Estimated by a model fitted to DFT

monoclinic HfO2 (P21/c), vacancy of Hf next to interstitial N; ML-estimated HSE (remark: shallow levels aren't counted); transition level below conduction band (-5/-7): 1.36 eV
4H-SiC (P63mc), Mg on C's site next to Mn on C's site; surrogate HSE (remark: shallow levels aren't counted); transition level above valence band (0/-1): 1.59 eV
beta-Ga2O3 (C2/m), Ta on Ga's site next to interstitial N; ML-estimated HSE (remark: shallow levels aren't counted); transition level above valence band (+1/0): 3.88 eV
monoclinic ZrO2 (P2_1/c), Ca–Fe defect pair (Ca_Zr–Fe_Zr); surrogate HSE (remark: shallow levels aren't counted); transition level above valence band (0/-1): 1.15 eV
indium phosphide InP (F-43m), vacancy-assisted diffusion of substitutional Mn on In sites, zinc-blende, 4- charge state; ML-r²SCAN; migration barrier: 1.72 eV
sapphire (Al2O3), S–Sr defect pair (S_O–Sr_Al); ML-predicted HSE; binding energy (positive if they attract) (between neutral defects): 1.74 eV
zinc sulfide ZnS (F-43m), vacancy-assisted diffusion of substitutional Sn on Zn sites, zinc-blende, neutral charge state; ML-estimated r²SCAN; migration barrier: 1.62 eV
α-quartz SiO2, Al–vacancy defect pair (Al_Si–V_Si); estimated HSE; binding energy (positive if they attract) (Al_Si(-1) + v_Si(-2) → Al_Si–v_Si(-3)): -0.62 eV
diamond cubic Si, Ge–Mn defect pair (Ge_Si–Mn_i); ML-HSE; binding energy (positive if they attract) (Ge_Si(0) + Mn_i(+1) → Ge_Si–Mn_i(+1)): 0.05 eV
rutile TiO2 (P4_2/mnm), Cl–K defect pair (Cl_i–K_i); ML-estimated HSE; binding energy (positive if they attract) (Cl_i(-1) + K_i(+1) → Cl_i–K_i(0)): 0.24 eV
hexagonal GeO2, Te–H defect pair (Te_O–H_i); surrogate HSE; binding energy (positive if they attract) (between neutral defects): 0.39 eV
cubic AlAs, C–Ga defect pair (C_As–Ga_Al); ML-estimated HSE; binding energy (positive if they attract) (between neutral defects): -0.02 eV
gallium nitride GaN (P6_3mc), W interstitial migration, wurtzite, 1+ charge state; surrogate HSE; migration barrier: 1.36 eV
tin oxide SnO2 (P4_2/mnm), vacancy-assisted diffusion of substitutional As on O sites, rutile, 1+ charge state; estimated r²SCAN; migration barrier: 2.54 eV
wurtzite AlN (P6_3mc), C–Se defect pair (C_N–Se_N); ML-predicted HSE; binding energy (positive if they attract) (C_N(+1) + Se_N(+1) + h⁺ → C_N–Se_N(+3)): 0.5 eV